Estimates from a network trained on simulations for real and hypothetical materials (not simulated directly)

Nb<sub>3</sub>Ga deposited on AlP(001) | ML-r²SCAN | specific interface energy γ<sub>i</sub>: 0.55 J/m²
Sr4Hf3Si(BS3)8 (space group R-3) | ML-HSE06 | estimated VBM–CBM gap: 2.78 eV